gold, dilute-limit Te incorporation; ML-r2SCAN; heat of solution from its element: 0.92 eV
Ta2W (I4/mmm), (110) surface; ML-r2SCAN; surface energy: 2.87 J/m²
lead metaniobate (R3m, no. 160); ML-r2SCAN; electronic permittivity: 5.62
La2Al2As2Pd29 (C2/m, no. 12); ML-r2SCAN; plasma frequency: 2.68 eV
Rb2Na2WS5 (P21/c); ML-r2SCAN; predicted band gap: 1.49 eV
Zn3SnB6Se19 (C2/c); ML-r2SCAN+rVV10; mean electron effective mass: 1.14 electron masses
Pd6GaAl (P4/mmm); ML-r2SCAN+rVV10; bulk modulus: 188 GPa
germanium-antimony-selenium glass (28 at.% Ge, 46 at.% Sb and 26 at.% Se); ML-r2SCAN+rVV10 (remark: a learned potential made the glass); formation energy: 0.02 eV/atom